ML-r2SCAN meta-GGA predicts that the (110) facet of C₁₇H₂₂N₂O₂ (space group P1) (from the bulk band edges) has an ionization potential of 5.50 eV.
ML-HSE06 hybrid DFT predicts that the (022̄1) facet of BaPt₇P₁₂ (barium platinum phosphide) (space group R3̄) (from the bulk band edges) has an ionization potential of 4.92 eV.
ML-HSE06 hybrid DFT predicts that the (100) surface of Na6GeB4SeS12 (space group P21/c) (from the bulk band edges) has an ionization potential of 5.75 eV.
ML-r2SCAN+rVV10 gives the (001) surface of Bi2MnF12 (space group P-1) (from the bulk band edges) an ionization potential of 10.32 eV.
ML-r2SCAN+rVV10 predicts that the (110) surface of Cs2GeAs2 (space group Ibam) (from the bulk band edges) has an ionization potential of 1.99 eV.
ML-r2SCAN meta-GGA gives the (011̄2) facet of SrSn₄(AsO₄)₆ (space group R3̄) (from the bulk band edges) an ionization potential of 8.67 eV.
ML-HSE06 hybrid DFT gives the (101) facet of C₁₁H₂₀AuClN₂ (space group C2/c) (from the bulk band edges) an ionization potential of 6.33 eV.
ML-HSE06 hybrid DFT gives the (001) facet of In₂SiSe (space group I4̄2d) (from the bulk band edges) an ionization potential of 5.02 eV.
ML-r2SCAN meta-GGA gives the (311̄) facet of ZnGa₄O₇ (zinc gallium oxide) (space group C2/c) (from the bulk band edges) an ionization potential of 7.77 eV.
ML-r2SCAN meta-GGA predicts that the (010) surface of AlNbO4 (space group C2/m) (from the bulk band edges) has an ionization potential of 7.56 eV.
ML-HSE06 hybrid DFT gives the (010) facet of BiHg₂I₂ (bismuth mercury iodide) (space group P1̄) (from the bulk band edges) an ionization potential of 5.67 eV.
ML-r2SCAN meta-GGA gives the (101̄) facet of Hf₇TiO₁₆ (hafnium titanium oxide) (space group P1̄) (from the bulk band edges) an ionization potential of 6.21 eV.